# Learned estimates of DFT results for materials that may not exist (not calculations)

[ML-r2SCAN] NaTlO [I4/mmm, No. 139], 300 K: κ_lat without phonon-isotope scattering = 2.41 W/m·K
[ML-r2SCAN+rVV10] C4H4O2N2 [P-1, No. 2] (remark: without LO-TO splitting): maximum zone-center phonon frequency (no LO-TO splitting) = 3381 cm-1
[ML-r2SCAN] Y2BiO2 (101) surface [I4/mmm, No. 139]: H adsorption energy (r2SCAN) = -0.27 eV
[ML-r2SCAN on a learned potential's paths] ordered Ba0.25Sr0.75Mg2 [R3m, No. 160], V_Mg migration, path: the easiest: diffusion barrier = 0.56 eV
[ML-r2SCAN+rVV10] K4CuIn5Se10 [Cc], (001) surface: ionization potential (IP) = 4.59 eV
[ML-r2SCAN] largely disordered OsZn in contact with a-HfO2, interfacial oxygen 2 nm⁻² (remark: a learned potential made the glass; this method failed a lab check): EWF = 4.61 eV
[ML-r2SCAN+rVV10] monolayer TiS3 on NiAl(110): work of adhesion W_adh for rigid separation = 1.10 J m⁻²
[ML-r2SCAN+rVV10] monolayer ZrS2/NiSi2(110) interface: work of adhesion W_adh for rigid separation = 0.39 J m⁻²
[ML-r2SCAN] amorphous C45Mo27P28 (remark: a learned potential made the glass; the modulus is about 15% above a fully relaxed glass's): E-modulus = 166 GPa
[ML-HSE06] Ca3Y2S6 [C2/m, No. 12], V_S center (remark: further charges may be stable): E(−1/0) - E_VBM = 3.23 eV
[ML-r2SCAN+rVV10] X1-La2SiO5(010) with a hexagonal Mg(0001) overlayer (remark: this method failed a lab check): ideal work of separation = 0.67 J m⁻²
[ML-r2SCAN+rVV10] Rh2InAg (103) surface [P4/mmm, No. 123]: work function Φ = 4.64 eV
[ML-r2SCAN+rVV10 with HSE06 band edges] ScSiTe3 [P-31m], Sb on Te's site, in the growth that favours it most (remark: further charges may be stable): defect formation energy at mid-gap = 1.48 eV
[ML-r2SCAN with HSE06's shift] amorphous Ge26Se19Te55 (remark: a learned potential made the glass; this method failed a lab check): predicted Eg (Tauc) = 0.70 eV
[ML-r2SCAN+rVV10 with HSE06 band edges] R-3c Fe2O3(0001) on Fm-3m MgO(100): Ev(Fe2O3) - Ev(MgO) = 0.55 eV
[ML-r2SCAN+rVV10] In2TiF6 (010) surface [C2/m, No. 12], from the bulk band edges: ionization potential (IP) = 5.53 eV